These calculated values have been blurred a little, so none is exact.

The dopant segregation energy referenced to the bulk that approximate r²SCAN (VASP, relaxed) assigns to the B-doped a-Ti0.33(Si,Ge)0.67/Si0.5Ge0.5 contact (sample 4, dopant on Ge site 3 in plane 5, with 1 Ge and 3 Si neighbors) is -0.4 eV.
The approximate r²SCAN (VASP, relaxed) data give the dopant segregation energy referenced to the bulk for As for Si in plane 2 (site 4, with 1 Ti and 4 Si as neighbours) at a contact of amorphous Ti0.50Si0.50 on Si, sample 15 as about -0.4 eV.
Approximate r²SCAN (VASP, relaxed) puts the dopant segregation energy referenced to the bulk for the S-on-Si defect in atomic layer 1 (site 1, next to 4 Si atoms) of the Si/amorphous Ti0.33Si0.67 junction, sample 2 at -1.7 eV.
Note that the approximate HSE06+SOC dopant segregation energy referenced to the bulk for the In-for-Si substitution in layer 2 of a-Hf0.50Si0.50/Si interface sample 4 (site 4, NN: 1 Hf + 4 Si) is about -1.9 eV.
This section concerns Ga substituting for Ge in plane 1 at the interface of amorphous Ti0.33(Si,Ge)0.67 on Si0.5Ge0.5 (site 3, with 1 Ti, 2 Ge and 1 Si neighbors, sample 2), whose dopant segregation energy referenced to the bulk in approximate r²SCAN (Ansatz, on VASP's structure, k points: 4) is about 0.09 eV.
The predicted dopant segregation energy referenced to the bulk for a substitutional Al dopant on the Si site with 7 Ti and 2 Si neighbours (site 11) in an amorphous Ti0.50(Si,Ge)0.50 contact layer on Si0.5Ge0.5 (sample 7), using approximate HSE06+SOC, is about -0.56 eV.
Q: What is the approximate r²SCAN (VASP, relaxed, k points: 4) dopant segregation energy referenced to the bulk for the As-for-Si substitution in layer 4 of a-Ti0.50(Si,Ge)0.50/Si0.5Ge0.5 interface sample 9 (site 2, NN: 1 Ge + 3 Si)? A: about -0.41 eV.
As for the In-on-Si defect in atomic layer 3 (site 2, next to 4 Si atoms) of the Si/amorphous Ni0.50Si0.50 junction, sample 3, the dopant segregation energy referenced to the bulk with approximate r²SCAN (VASP, relaxed, spin orbit: False) comes out at about -0.04 eV.
Applied to Sn for Si in plane 4 (site 8, with 4 Si as neighbours) at a contact of amorphous Ti0.50Si0.50 on Si, wide sample 9, approximate r²SCAN (VASP, relaxed) gives the dopant segregation energy referenced to the bulk as about -0.18 eV.
The approximate HSE06 (Ansatz, unrelaxed) data give the dopant segregation energy referenced to the bulk for the B-on-Si defect in atomic layer 2 (site 2, next to 4 Si atoms) of the Si/amorphous Ti0.50Si0.50 junction, sample 10 as -0.5 eV.
The approximate r²SCAN (Ansatz, unrelaxed, spin orbit: False) result for the dopant segregation energy referenced to the bulk of the In-doped a-Ti0.50(Si,Ge)0.50/Si0.5Ge0.5 contact (sample 9, dopant on Ge site 4 in plane 3, with 2 Ge and 2 Si neighbors) is about -0.5 eV.
Result for the amorphous Ti0.50(Si,Ge)0.50 contact to Si0.5Ge0.5 with Si replaced by C at film site 6 (sample 12, neighbouring atoms 4 Ti, 1 Ge and 1 Si), approximate r²SCAN (VASP, relaxed) level, dopant segregation energy referenced to the bulk: about -0.58 eV.
The table lists the approximate r²SCAN (VASP, relaxed) dopant segregation energy referenced to the bulk for the As-on-Si defect in atomic layer 4 (site 1, next to 4 Si atoms) of the Si/amorphous Mo0.33Si0.67 junction, sample 1 as -0.37 eV.
Property: dopant segregation energy referenced to the bulk; system: an amorphous Ti0.50Si0.50 contact on Si (sample 17) with As at void site 3 of the film, next to 4 Ti and 4 Si atoms; approximate HSE06+SOC value: about -0.5 eV.
The value we adopt for the approximate HSE06+SOC dopant segregation energy referenced to the bulk of the B-doped a-Ti0.62(Si,Ge)0.38/Si0.5Ge0.5 contact (sample 1, dopant on Ge site 2 in plane 2, with 2 Ge and 2 Si neighbors) is -0.20 eV.
